Compound  Space group  System  Method  Defect formation energy [eV]
In₅Nb₂O₂₀V₃  I4₁/amd  neutral O vacancy, O-rich conditions  ML-r2SCAN+U  3.48
Cr3W20B6  Fm-3m  neutral Cr vacancy, Cr-rich  ML-DFT-r2SCAN  1.91
AsSSc  Cmcm  neutral S vacancy, S-rich conditions  ML-r2SCAN+rVV10  3.45
Ag₃S₄Sb  Pmn2₁  neutral S vacancy, S-rich conditions  ML-DFT-r2SCAN  0.66
Al₂Mg₅  P4/mmm  neutral Al vacancy, Al-rich conditions  ML-DFT-r2SCAN  0.83
O₄TaTl  P2/c  neutral O vacancy, O-rich conditions  ML-PBE0  2.52
Ca₃SeSi  Imma  neutral Ca vacancy, Ca-rich conditions  ML-DFT-r2SCAN  1.83
AgLiS₄Y₂  P3m1  neutral S vacancy, S-rich conditions  ML-r2SCAN+rVV10  2.90
Cu₂La₃Pd₃  P6̄2m  neutral Pd vacancy, Pd-rich conditions  ML-DFT-r2SCAN  1.63
CoRh2Al8  Immm  neutral Co vacancy, Co-rich  ML-DFT-r2SCAN  1.68
CePdSi₂  Cmcm  neutral Pd vacancy, Pd-rich conditions  ML-DFT-r2SCAN  2.47
Ag₂BInSe₄  I4̄  neutral Ag vacancy, Ag-rich conditions  ML-r2SCAN+rVV10  0.39